Estimates for ideal, clean interfaces

SrPd2 (100) [Fd-3m] with a Mo3Ge (100) [Pm-3n] overlayer by surrogate r2SCAN+rVV10 → work of separation (WoS) 3.16 J m⁻²
Cmcm VB(001) on Im-3m Nb(111) by surrogate r2SCAN+rVV10 → work of separation (WoS) 5.28 J m⁻²
Ga(010) on MgO(110) (rock salt structure) by surrogate r2SCAN+rVV10 (remark: this method failed a lab check: a work of adhesion's change between two substrates) → interfacial cleavage energy 1.25 J m⁻²
BaS (100) [Fm-3m] with a Ti2InN (0001) [P63/mmc] overlayer by surrogate r2SCAN+rVV10 (remark: this method failed a lab check: work of separation) → work of separation (WoS) 1.3 J m⁻²
Fm-3m LaSe(100) on F-43m InP(100) by surrogate r2SCAN+rVV10 (remark: this method failed a lab check: work of separation) → work of separation (WoS) 1.54 J m⁻²
RbDyO2 (0001) [R-3m] with a Co (100) [Fm-3m] overlayer by surrogate r2SCAN+rVV10 (remark: this method failed a lab check: work of separation) → work of separation (WoS) 0.4 J m⁻²
Pb (111)/Mo-terminated rhombohedral MoB2-structured MoB2 (0001) stack by surrogate r2SCAN+rVV10 (remark: this method has passed no lab check, and failed one on pairs that react) → interfacial cleavage energy 2.52 J m⁻²
CuGaTe2 (103) [I-42d] with a GaSb (110) [F-43m] overlayer by surrogate r2SCAN+rVV10 → work of separation (WoS) 0.7 J m⁻²
Te (10-10) [P3121] with a ZrTe (11-20) [P-6m2] overlayer by surrogate r2SCAN+rVV10 (remark: this method failed a lab check: work of separation) → work of separation (WoS) 0.97 J m⁻²
Hf2Si (211) [I4/mcm] with a LaS (100) [Fm-3m] overlayer by surrogate r2SCAN+rVV10 → work of separation (WoS) 1.65 J m⁻²
MoO2 (10-1) [P21/c] with a Nb (111) [Im-3m] overlayer by surrogate r2SCAN+rVV10 → work of separation (WoS) 3.36 J m⁻²
Cmcm CrB(111) on Fm-3m ScS(100) by surrogate r2SCAN+rVV10 → work of separation (WoS) 1.95 J m⁻²
BaGeO3 (001) [P212121] with a HfS2 (0001) [P-3m1] overlayer by surrogate r2SCAN+rVV10 → work of separation (WoS) 0.29 J m⁻²
HfTe2 (0001) [P-3m1] with a Co2FeSi (111) [Fm-3m] overlayer by surrogate r2SCAN+rVV10 → work of separation (WoS) 1.75 J m⁻²
Ag3AsS4 (010) [Pmn21] with a NaErS2 (0001) [R-3m] overlayer by surrogate r2SCAN+rVV10 → work of separation (WoS) 0.4 J m⁻²
Cu3NbS4 (100) [P-43m] with a NaYS2 (10-14) [R-3m] overlayer by surrogate r2SCAN+rVV10 → work of separation (WoS) 0.95 J m⁻²
Ge (111) [Fd-3m] with a Sn (101) [I41/amd] overlayer by surrogate r2SCAN+rVV10 (remark: this method failed a lab check: work of separation) → work of separation (WoS) 1.54 J m⁻²
Cu2CdGeS4 (110) [Pmn21] with a NiSi (011) [Pnma] overlayer by surrogate r2SCAN+rVV10 (remark: this method failed a lab check: work of separation) → work of separation (WoS) 1.18 J m⁻²
I41/amd HfSiO4(101) on Fm-3m CdF2(111) by surrogate r2SCAN+rVV10 → work of separation (WoS) 1.24 J m⁻²
Ba(110) on PdSi(111) (MnP structure) by surrogate r2SCAN+rVV10 (remark: this method has passed no lab check, and failed one on pairs that react) → interfacial cleavage energy 2.12 J m⁻²
Co2MnGa (100) [Fm-3m] with a TmMg (110) [Pm-3m] overlayer by surrogate r2SCAN+rVV10 → work of separation (WoS) 3.68 J m⁻²
HfN (100) [Fm-3m] with a CuAu3 (100) [Pm-3m] overlayer by surrogate r2SCAN+rVV10 → work of separation (WoS) 2.52 J m⁻²
MgNb2O6 (100) [Pbcn] with a MoC (10-11) [P-6m2] overlayer by surrogate r2SCAN+rVV10 (remark: this method failed a lab check: work of separation) → work of separation (WoS) 1.47 J m⁻²
La (001)/GeO2 (0001) (quartz type) stack by surrogate r2SCAN+rVV10 (remark: this method failed a lab check: a work of adhesion's change between two substrates) → interfacial cleavage energy 2.23 J m⁻²
CuAl (001) [C2/m] with a ScPt3 (100) [Pm-3m] overlayer by surrogate r2SCAN+rVV10 → work of separation (WoS) 5.05 J m⁻²
HfH2 (112) [I4/mmm] with a Rh (111) [Fm-3m] overlayer by surrogate r2SCAN+rVV10 → work of separation (WoS) 3.79 J m⁻²
Sr (001)/β-NaFeO2-structured LiGaO2 (100) stack by surrogate r2SCAN+rVV10 (remark: this method failed a lab check: a work of adhesion's change between two substrates) → interfacial cleavage energy 2.23 J m⁻²
4H SiC (0001)B with a NdHg (111) [Pm-3m] overlayer by surrogate r2SCAN+rVV10 (remark: this method failed a lab check: work of separation) → work of separation (WoS) 3.54 J m⁻²
Nb (110) [Im-3m] with an YB6 (110) [Pm-3m] overlayer by surrogate r2SCAN+rVV10 → work of separation (WoS) 4.28 J m⁻²
K2PtCl4 (111) [P4/mmm] with a C (0001) [P63/mmc] overlayer by surrogate r2SCAN+rVV10 (remark: this method failed a lab check: work of separation) → work of separation (WoS) 0.18 J m⁻²
W (110) [Im-3m] with a Pd4Se (100) [P-421c] overlayer by surrogate r2SCAN+rVV10 → work of separation (WoS) 4.94 J m⁻²
P4/mmm NbIr(101) on Fmmm Rb2P3(001) by surrogate r2SCAN+rVV10 (remark: this method failed a lab check: work of separation) → work of separation (WoS) 0.52 J m⁻²